Estimates, from a fitted model

For each compound: ML-estimated elastic constant C11 [GPa]; ML-estimated point of fusion [K]
Pd2FeGa: 172 1346
Gd₄Mg₂Si₃Ge₇: 133 1291
Be₀.₀₈Cu₀.₉₂O: 208 1389
SeF₆: 8.9 154
CeCdCo₄: 154 1339
DyFe₂.₁₈Al₀.₈₂: 153 1422
YGaS₃: 88 1383
Ca₃HfAl₂F₁₆: 143 1235
BaNaF3: 101 1278
Mn₃.₀₅Ga₀.₉₅: 148 1340
Zr₇O₃: 248 2212
CaHF: 114 1420
Co₂SnB₈Mo₁₁: 457 2251
Bi₂Te₂.₈₈Se₀.₁₂I₀.₀₀₆: 70 854
Al₃P₃Pt₂O₁₆: 169 1362
Pm₀.₉₅Lu₀.₀₅: 58 1271
LaOCl0.3F0.7: 172 2110
Mn₁.₇₀₁Zn₀.₇₂₉Fe₀.₄₇Ca₀.₁₂Al₁.₉₈Si₃O₁₂: 306 1662
NaZr₃AgBr₇: 54 1006
HfAl₁.₂Zn₁.₈: 202 1484
Mn₃In₂(SiO₄)₃: 261 1776
Ca0.5Ba0.5BrF: 81 1159
Al0.05Fe0.95 (Im-3m): 219 1640
ErSb₁₂Ru₄ (#204): 178 1390